Estimated by a model fitted to DFT

thorium mononitride (100) (Fm-3m)/strontium orthovanadate (01-15) (R-3m) interface
functional: ML-r²SCAN+rVV10
remark: this method failed a lab check: work of separation
interfacial work of separation: 1.58 J/m2

Im-3m Mo(100) on P6/mmm TaB2(10-12)
functional: ML-r²SCAN+rVV10
interfacial work of separation: 5.84 J/m2

I4/mmm Sr2TiO4(001) on I-42d CuInTe2(001)
functional: ML-r²SCAN+rVV10
interfacial work of separation: 0.4 J/m2

rubidium tetrachlorozincate (010) (Pnma)/molybdenum ditelluride (0001) (P6_3/mmc) interface
functional: ML-r²SCAN+rVV10
interfacial work of separation: 0.17 J/m2

Sr-terminated cubic perovskite-structured SrVO3(001)/palladium(001) interface
functional: ML-r²SCAN+rVV10
remark: this method has passed no lab check, and failed one on pairs that react
interfacial work of separation: 1.46 J/m2

N-terminated ε-Fe2N-structured ditantalum nitride (11−21)/platinum(111) interface
functional: ML-r²SCAN+rVV10
remark: this method has passed no lab check, and failed one on pairs that react
interfacial work of separation: 3.11 J/m2

potassium bromide (110) (Fm-3m)/sodium oxide (110) (Fm-3m) interface
functional: ML-r²SCAN+rVV10
interfacial work of separation: 0.49 J/m2

rock salt-structured tantalum carbide (110)/aluminum(111) interface
functional: ML-r²SCAN+rVV10
remark: this method has passed no lab check, and failed one on pairs that react
interfacial work of separation: 3.66 J/m2

thulium(0001) (P6_3/mmc)/Sb2TeSe2(0001) (R3m) interface
functional: ML-r²SCAN+rVV10
remark: this method failed a lab check: work of separation
interfacial work of separation: 2.05 J/m2

bismuth trifluoride (101) (Pnma)/V2MoO8(010) (Cmm2) interface
functional: ML-r²SCAN+rVV10
interfacial work of separation: 0.54 J/m2

Imma NiFe2O4(100) [spinel (110)] on Pnma LaYO3(100)
functional: ML-r²SCAN+rVV10
interfacial work of separation: 2.77 J/m2

V2MoO8(010) (Cmm2)/RbHoS2(0001) (R-3m) interface
functional: ML-r²SCAN+rVV10
interfacial work of separation: 0.49 J/m2

YGe(010) (Cmcm)/indium arsenide (110) (F-43m) interface
functional: ML-r²SCAN+rVV10
remark: this method failed a lab check: work of separation
interfacial work of separation: 1.39 J/m2

P6/mmm YSi2(11-20) on Pm-3m RuAl(100)
functional: ML-r²SCAN+rVV10
interfacial work of separation: 5.21 J/m2

LiGa(100) (Fd-3m)/cobalt distannide (110) (I4/mcm) interface
functional: ML-r²SCAN+rVV10
interfacial work of separation: 1.68 J/m2

Pnma Sb2Se3(100) on F-43m CuBr(100)
functional: ML-r²SCAN+rVV10
interfacial work of separation: 0.39 J/m2